The following values are all machine-learning estimates of the named functional's results, rather than calculations or measurements. Some random noise has been added.

ML-HSE06 puts the incremental interstitial binding energy for interstitial Na attached to a dopant-vacancy complex of composition In2V in silicon (remark: all defects neutral) at 2.0 eV.
For La at a site normally held by Ge and one O atom in an interstitial position on neighbouring sites in SiGe (F-43m), the complex binding energy (sum of the two neutral formation energies minus that of the neutral pair) at the ML-HSE06 level of theory is 1.7 eV.
Entry for a dopant-vacancy complex of composition Se2V in Ge (Fd-3m) with the Ta_i defect attached (remark: all defects neutral): ML-HSE06 interstitial-to-cluster binding energy = 2.5 eV.
The ML-HSE06 value of the binding energy (drop in energy from two distant neutral defects to one neutral pair) for Sr on the Si sublattice and a single Pt atom replacing Si side by side in SiGe (F-43m) is 1.1 eV.
Density functional theory with ML-HSE06 puts the neutral-interstitial binding energy for the defect in germanium made by adding the Pt_i defect to a monovacancy with two Zn substituted in its first shell at about 3.2 eV.
The ML-HSE06 number for the incremental interstitial binding energy of an extra Au atom between lattice sites trapped by the vacancy-centred SeV cluster in Si (Fd-3m) (remark: all defects neutral) is 5.1 eV.
With exchange and correlation described by ML-HSE06, the binding energy (drop in energy from two distant neutral defects to one neutral pair) for silicon containing an interstitial Nb atom and interstitial H as nearest neighbours is 1.8 eV.
For the binding energy (neutral pair relative to its separate neutral parts, positive if bound) of Y on a host lattice site as a nearest neighbour of the Cu_Ge substitutional defect in germanium, ML-HSE06 yields 1.5 eV.
If ML-HSE06 is used for the first-neighbour pair formed by Pt substituting for Si and the Se-on-Ge substitution in SiGe, ordered as zinc blende (the real alloy is random), the resulting pair stabilization energy (energy saved by combining two neutral defects into a neutral complex) is about 1.7 eV.
The ML-HSE06 defect-defect binding energy for the 1NN complex of substitutional Bi with the Zr_i defect in germanium (remark: all defects neutral) is 0.17 eV.
In this work, the binding energy for the Mo-on-Si substitution immediately neighbouring Pd on a host lattice site in Si (remark: all defects neutral) at the ML-HSE06 level is 0.9 eV.
This section concerns the Ga2V cluster in Si (Fd-3m) with an extra Zn atom between lattice sites attached, whose trap binding energy (last interstitial only, all species neutral, positive if trapped) in ML-HSE06 is 4.0 eV.
System: a defect pair in Ge (Fd-3m) with a substitutional Bi atom next to H at a site normally held by Ge (remark: all defects neutral); functional: ML-HSE06; pairwise binding energy: about 1.8 eV.
